Machine-learning estimates for known or invented materials:

| Formula | Space group | Theory | Result |
|---|---|---|---|
| CaO$_6$SiY$_2$ | C2/c | ML-r²SCAN+rVV10 | volume 13.1 Å³/atom |
| NSc$_2$W$_2$Y$_2$ | I4/mmm | ML-r2SCAN | unscreened plasma energy of free electrons 2.78 eV |
| Na$_3$O$_{11}$Sb$_3$ | R-3 | ML-r2SCAN | density 4.32 g/cm³ |
| B$_2$CaGeO$_6$ | R-3 | ML-r²SCAN+SOC | conduction spin splitting coefficient α 0.0000 eV Å |